Crystal, Space group, System, Method, Remark, Result
amorphous Al55In38Ni7 oxide, -, -, ML-r2SCAN meta-GGA, a learned potential made the glass, static dielectric constant ε0 11.6
amorphous Sn66In34 oxide, -, -, ML-r2SCAN with HSE06's shift, a learned potential made the glass; this method failed a lab check, estimated Tauc optical gap 2.11 eV
hexagonal ScB2(10-11)/cubic NaCl(100), -, -, ML-r2SCAN+rVV10, this method failed a lab check, work of separation W_sep 0.44 J/m²
Mg4Al3SiBN8, P63/mmc, -, ML-r2SCAN meta-GGA, -, bulk modulus B0 174 GPa
Ca3Ga2O6, I4/mmm, -, ML-r2SCAN+rVV10, -, direction-averaged phonon thermal conductivity of the isotopically pure crystal at 300 K from the Boltzmann transport equation with r2SCAN 4.1 W/(m·K)
a-Bi0.54Ti0.36Zn0.1O1.63, -, -, ML-r2SCAN+rVV10, a learned potential made the glass, Young's modulus 69 GPa
ordered Sc0.8Ga0.2N, I4/m, "V_Sc^{×} defect, scandium-rich environment", ML-r2SCAN meta-GGA, -, defect formation energy 8.82 eV
CsCaBi, P4/nmm, Ca vacancy, ML-r2SCAN with HSE06 band edges, further charges may be stable, acceptor ionization energy (0/-1) 0.39 eV
Mn6Ni2GeSb2Ru, Cmmm, -, ML-r2SCAN meta-GGA, -, shear modulus μ 49 GPa
Tl6Ti2O7(10-11) surface, R-3, -, ML-r2SCAN+rVV10, -, valence band maximum below the vacuum level 5.04 eV
Na2LiUSe4, Fmmm, "paired Se-on-Li and Li-on-Se antisites, charge: 0", ML-r2SCAN+rVV10, -, antisite pair formation energy (nearby sites) 2.49 eV
AlOs on amorphous HfO2, -, -, ML-r2SCAN meta-GGA, a learned potential made the glass, unrelaxed work of separation 2.61 J/m²
barium iron tantalate (Ba2FeTaO6), P21/c, "(001)-oriented surface, from the bulk band edges", ML-r2SCAN+U, -, valence band maximum below the vacuum level 4.32 eV
KFeO(CO3), P21/c, "V_O^{×} defect, oxygen-rich environment", ML-r2SCAN meta-GGA, -, defect formation energy 3.42 eV
CaP6N8, Imm2, -, ML-r2SCAN meta-GGA, -, static εr 12.2
Li6AsPSe4S4, Pnma, -, ML-r2SCAN meta-GGA, -, bulk modulus B0 25.4 GPa